Values estimated by a neural network (not simulated directly)

With ML-DFT (r2SCAN), we obtain for the (310) surface of Mg3CaGe2S8 (C2/c) an ionization energy of 6.01 eV.
Calculations on a (101̄0) slab of InGeAsO₆ (P3̄1c) with ML-DFT (r2SCAN) yield an ionization energy of 7.85 eV.